Q: What does ML-r2SCAN give for Ag1 S2 Y1 (P21/c)?
A: The mean κ_lat at 300 K with no phonon–isotope scattering (r2SCAN phonon BTE) is 1.18 W m⁻¹ K⁻¹.

Task: estimate the ML-r2SCAN result for Sm2Cd2GeO7 (P-421m) (at 300 K).
Answer: κ_lat without phonon-isotope scattering 1.99 W m⁻¹ K⁻¹

Q: What does ML-r2SCAN give for Ag6 Cu3 O20 Pu3 Y2 (C2/m) (temp. 300 K)?
A: The κ_lat without phonon-isotope scattering is 2.07 W m⁻¹ K⁻¹.

Q: What does ML-r2SCAN give for CaGaAsO (P-1)?
A: The mean κ_lat at 300 K with no phonon–isotope scattering (r2SCAN phonon BTE) is 4.6 W m⁻¹ K⁻¹.